Surrogate-model predictions

estimated HSE06 gives Mo on Hf's site next to Mo on Hf's site in baddeleyite-type HfO2 (remark: shallow levels aren't counted) a depth of the 0/-1 level below the CBM of 1.22 eV.

ML-estimated HSE06 gives silicon replacing an aluminum atom next to substitutional strontium on the aluminum sublattice in alpha-Al2O3 (R-3c) a binding energy evaluated at mid-gap of 0.67 eV.

estimated HSE06 predicts that one F atom in place of a host C atom and Mn substituting for Si side by side in 4H-SiC has a neutral binding energy of 3.07 eV.

ML-predicted HSE06 gives the Fe_i defect in the first coordination shell of H at an interstitial site in monoclinic ZrO2 (P21/c) a binding energy at E_F = mid-gap of -0.1 eV.